Estimates only: a machine-learned model predicted what each named method would give, and no value below is a calculation or measurement. Some random noise has been added.

Applied to the silicon–hydrogen complex (Si(O)–H(O)) in cubic yttrium oxide (Ia-3, no. 206), estimated HSE06 gives the binding energy (positive if they attract) (between neutral defects) as 0.91 eV.
With estimated HSE06, the Eb for neutral pair from neutral constituents (energy cost of separating the pair) for a defect pair of a F-for-O substitution and Co at an interstitial site in tetragonal strontium titanate is 0.35 eV.
What does estimated HSE06 give for the binding energy (positive if they attract) (between neutral defects) of vanadium on Cu's site next to interstitial C in Cu2O (Pn-3m)? 2.7 eV.
Question: For a defect pair of bismuth substituting for sulfur and selenium substituting for sulfur in 2H-tungsten disulfide, what is the pair binding energy (neutral pair from neutral constituents, positive = bound) in estimated HSE06? Answer: about 0.3 eV.
For a pair made of Pt in an interstitial position and Cu in an interstitial position in zircon-type HfSiO4, estimated HSE06 gives the binding energy (positive if they attract) (between neutral defects) as 1.5 eV.
